Rough figures, taken from calculations and perturbed at random.

If you need the hole barrier from the lower sheet into the upper for CH on PdSe2 (remark: this method failed a lab check: barrier for holes), approximate r2SCAN+rVV10 with HSE06 band edges gives about -0.82 eV.
The approximate HSE06 hybrid DFT number for the transition level above valence band (-2/-3) of Ag on Zn's site next to a vacancy of Zn in zinc-blende ZnS (F-43m) (remark: Ag_Zn–v_Zn can rearrange into a lower defect) is 2.0 eV.
Entry for the fluorine interstitial defect at the interface formed by GaAs on the (110) face of germanium (1.46×10¹⁴ atoms/cm²): approximate HSE06 hybrid DFT partition energy (inside GaAs less inside Ge) = -0.20 eV.
With exchange and correlation described by approximate HSE06 hybrid DFT, the transition level below conduction band (+4/+2) for a complex of substitutional magnesium on the hafnium site and substitutional carbon on the oxygen site in m-HfO2 (remark: the host may rearrange around C_O–Mg_Hf(+4); C_O–Mg_Hf(+4) may not be converged) is about 3.50 eV.
Question: For interstitial gold (Au_i) diffusion in bulk 2H-WSe2 (q=+1) (remark: r2SCAN's barrier changed by -0.12 eV from the smaller supercell to the larger, so it may not be converged in the cell's size), what is the migration barrier (within the (0 0 1) plane) in approximate HSE06 hybrid DFT? Answer: 0.54 eV.
The approximate HSE06 hybrid DFT number for the binding energy (positive if they attract) (between neutral defects) of Mg on Zn's site next to interstitial Li in wurtzite ZnO (P63mc) is about 0.30 eV.
Approximate r2SCAN meta-GGA lowest energy found relative to the nearest pair (charge -2, 4.94 Å apart) for a complex of substitutional scandium on the zirconium site and substitutional nitrogen on the oxygen site in monoclinic ZrO2 (P21/c): about -0.34 eV.
With exchange and correlation described by approximate r2SCAN+rVV10 with HSE06 band edges, the hole barrier from the lower sheet into the upper for the PtSeS/WTeSe vdW heterojunction (remark: this method failed a lab check: barrier for holes) is 1.66 eV.
[approximate r2SCAN meta-GGA] The migration barrier (within the (0 0 1) plane) for lanthanum-vacancy-assisted migration of lanthanum-site magnesium in hexagonal La2O3 (q=-4) (remark: The guest and the vacancy have formal charges of one sign, so they may repel, and be kept together only by the definition) is 1.9 eV.
Within the approximate r2SCAN meta-GGA approximation, the segregation energy (from the interior of Si0.5Ge0.5) for Be_Ge or Be_Si at the Si0.5Ge0.5/Si(111) interface (0.65×10¹⁴ atoms/cm²) (remark: the alloy is an ordered stand-in) takes the value 0.05 eV.
This section concerns K migration by the interstitial mechanism in ZnO (P63mc, wurtzite, charge +1), whose upper bound on the migration barrier (in all three dimensions) in approximate r2SCAN meta-GGA is 0.67 eV.
Turning to BN on In2Se3-tet, the approximate r2SCAN+rVV10 with HSE06 band edges electron barrier from the lower sheet into the upper amounts to 3.02 eV.
Evaluating the binding energy (positive if they attract) (Fermi level at the conduction band's bottom) for a complex of a boron vacancy and substitutional beryllium on the boron site in cubic BAs with approximate HSE06 hybrid DFT gives -0.52 eV.
For Cu as an interstitial at the interface of Ge on Si(111) (1.95×10¹⁴ per cm²) (remark: another sort of site lies lower), the approximate HSE06 hybrid DFT segregation energy (from the interior of Ge) is about -0.43 eV.
